Values estimated by a neural network for possibly hypothetical materials (not first-principles results):

(112)-oriented Sc2Ru surface [I4/mcm] | ML-RPBE | E_ads of CH3 (RPBE): 0.15 eV
Y4O4SCl2 [I4/mmm] | ML-HSE06 | predicted bandgap: 4.10 eV